Estimates for ideal, clean interfaces

Compound, Method, Remark, Work of separation [J/m^2]
CsICl2(11-20) (R-3m) with a Cu15Si4(110) (I-43d) overlayer, ML-estimated r²SCAN+rVV10, this method failed a lab check: work of separation, 1.36
LuN(100) (Fm-3m) with a ZnS(110) (F-43m) overlayer, ML-estimated r²SCAN+rVV10, -, 0.6
W(110) bonded to cuprite-type Cu2O(111), ML-estimated r²SCAN+rVV10, this method failed a lab check: a work of adhesion's change between two substrates, 3.21
MnAs(10-11) (P6_3/mmc) with a Ru(10-11) (P6_3/mmc) overlayer, ML-estimated r²SCAN+rVV10, -, 3.56
Fm-3m LaMg3(110) on Fm-3m Au(110), ML-estimated r²SCAN+rVV10, -, 3.34
Rh2P(100) (Fm-3m) with a LaMg2(100) (Fd-3m) overlayer, ML-estimated r²SCAN+rVV10, -, 3.91
TiGa3(112) (I4/mmm) with a LaRh(010) (Cmcm) overlayer, ML-estimated r²SCAN+rVV10, -, 1.97
CaSO4(010) (Cmcm) with a LaTe(100) (Fm-3m) overlayer, ML-estimated r²SCAN+rVV10, this method failed a lab check: work of separation, 0.38
Im-3m Cr(100) on P-3m1 MgBr2(0001), ML-estimated r²SCAN+rVV10, this method failed a lab check: work of separation, 0.2
SrMg2As2(0001) (P-3m1) with an YMg(110) (Pm-3m) overlayer, ML-estimated r²SCAN+rVV10, this method failed a lab check: work of separation, 1.18
WS2(0001) (P6_3/mmc) with a Co2Si(101) (Pnma) overlayer, ML-estimated r²SCAN+rVV10, this method failed a lab check: work of separation, 1.42
P-62m Pt2Ge(10-10) on P4/mbm Hf3Si2(110), ML-estimated r²SCAN+rVV10, -, 4.97
R-3m BaTiF6(01-12) on Cmcm Al2TiO5(010), ML-estimated r²SCAN+rVV10, -, 0.81
Pm-3m BaZrO3(100) on Fm-3m MgSe(100), ML-estimated r²SCAN+rVV10, -, 0.79
GaAsO4(01-12) (P3_121) with a ZrO2(110) (Pca2_1) overlayer, ML-estimated r²SCAN+rVV10, -, 1.35
BaBr2(100) (Pnma) with a Bi12SiO20(100) (I23) overlayer, ML-estimated r²SCAN+rVV10, -, 0.61
W(110) (Pm-3n) with a Ni3P(110) (I-4) overlayer, ML-estimated r²SCAN+rVV10, -, 4.44
Sb(0001) bonded to rock salt-type NbC(001), ML-estimated r²SCAN+rVV10, "this method has passed no lab check, and failed one on pairs that react", 0.71
CoGa3(111) (P4_2/mnm) with an Au(111) (Fm-3m) overlayer, ML-estimated r²SCAN+rVV10, -, 2.31
SrBi2Ta2O9(100) (Cmc2_1) with a Pd3Te2(010) (Cmcm) overlayer, ML-estimated r²SCAN+rVV10, this method failed a lab check: work of separation, 0.91
BaSnO3(110) (Pm-3m) with a TaNi3(010) (Pmmn) overlayer, ML-estimated r²SCAN+rVV10, this method failed a lab check: work of separation, 3.02
Si(111) (Fd-3m) with a Nb5B6(010) (Cmmm) overlayer, ML-estimated r²SCAN+rVV10, this method failed a lab check: work of separation, 3.94
KF(100) (Fm-3m) with an In2S3(001) (I4_1/amd) overlayer, ML-estimated r²SCAN+rVV10, -, 0.48
Li(110) (Im-3m) with a ScSb(100) (Fm-3m) overlayer, ML-estimated r²SCAN+rVV10, -, 1.47